ML-r²SCAN with hybrid band edges gives 4H-SiC with an AlBO3 overlayer (remark: a learned potential made the glass; this method failed a lab check) a conduction-band offset ΔEc (AlBO3 relative to 4H-SiC) of 2.00 eV. ML-r²SCAN with hybrid band edges gives 4H-SiC with a Ba2Ho2O5 overlayer (remark: a learned potential made the glass; this method failed a lab check; 4f levels left out) a conduction-band offset ΔEc (Ba2Ho2O5 relative to 4H-SiC) of -0.28 eV. ML-r²SCAN with hybrid band edges gives Si with a Hf0.8Al0.2N1.27 overlayer (remark: a learned potential made the glass; this method failed a lab check) a conduction-band offset ΔEc (Hf0.8Al0.2N1.27 relative to Si) of 0.51 eV. ML-r²SCAN with hybrid band edges gives 1L WSe2 with an Y0.7Ge0.3O1.65 overlayer (remark: a learned potential made the glass; this method failed a lab check) a conduction-band offset ΔEc (Y0.7Ge0.3O1.65 relative to WSe2) of 1.93 eV. ML-r²SCAN with hybrid band edges predicts that GaN with a Si0.7Er0.3O1.59N0.18 overlayer (remark: a learned potential made the glass; this method failed a lab check; 4f levels left out) has a conduction-band offset ΔEc (Si0.7Er0.3O1.59N0.18 relative to GaN) of 3.11 eV. ML-r²SCAN with hybrid band edges predicts that 1L MoS2 with an Al0.5Ta0.5O1.22N0.52 overlayer (remark: a learned potential made the glass; this method failed a lab check) has a conduction-band offset ΔEc (Al0.5Ta0.5O1.22N0.52 relative to MoS2) of 1.13 eV. ML-r²SCAN with hybrid band edges gives GaN with an Y0.7Hf0.3O1.65 overlayer (remark: a learned potential made the glass; this method failed a lab check) a conduction-band offset ΔEc (Y0.7Hf0.3O1.65 relative to GaN) of 1.56 eV. ML-r²SCAN with hybrid band edges predicts that 1L MoS2 with a Ti0.6Ta0.4O2.2 overlayer (remark: a learned potential made the glass; this method failed a lab check) has a conduction-band offset ΔEc (Ti0.6Ta0.4O2.2 relative to MoS2) of 0.70 eV.